Estimates for ideal, clean interfaces

Within ML-predicted r²SCAN+rVV10, orthorhombic HfSi₂ (001) on a cubic La (111) substrate is found to have an interface separation energy of 2.75 J/m^2.